Surrogate-model predictions for materials that may not exist (not simulated directly):

Crystal  Functional  Remark  Hole barrier from the first layer into the second [eV]
Ba0.5Sr0.5ZrO3/KTaO3 on GdScO3(001)  an ML model of a dielectric-dependent hybrid with spin–orbit coupling  this method failed a lab check  -0.13
PbTi₀.₇₅Hf₀.₂₅O₃/NaNbO₃ heterojunction, pseudomorphic on KTaO₃(001)  an ML model of a dielectric-dependent hybrid with spin–orbit coupling  this method failed a lab check  0.87
Sr₀.₅Ba₀.₅TiO₃/KTaO₃ heterojunction, pseudomorphic on BaSnO₃(001)  an ML model of a dielectric-dependent hybrid with spin–orbit coupling  this method failed a lab check  0.31
PbTiO₃/PbTi₀.₅Hf₀.₅O₃ heterojunction, pseudomorphic on BaSnO₃(001)  an ML model of a dielectric-dependent hybrid with spin–orbit coupling  this method failed a lab check  0.16
Pb₀.₅Ca₀.₅HfO₃/CaSnO₃ heterojunction, pseudomorphic on CaZr₀.₂₅Hf₀.₇₅O₃(001)  an ML model of a dielectric-dependent hybrid with spin–orbit coupling  this method failed a lab check  1.81
NaSb₀.₇₅Ta₀.₂₅O₃/KNb₀.₇₅Ta₀.₂₅O₃ heterojunction, pseudomorphic on SrTiO₃(001)  an ML model of a dielectric-dependent hybrid with spin–orbit coupling  this method failed a lab check  -0.61
AgNbO3/LaAlO3 on Na0.5Ag0.5Ta0.5Nb0.5O3(001)  an ML model of a dielectric-dependent hybrid with spin–orbit coupling  this method failed a lab check  0.82
β-InGaO₃/β-Ga₀.₅Al₁.₅O₃ heterojunction, pseudomorphic on β-Ga₂O₃(2̄01)  an ML model of a dielectric-dependent hybrid with spin–orbit coupling  this method failed a lab check  0.88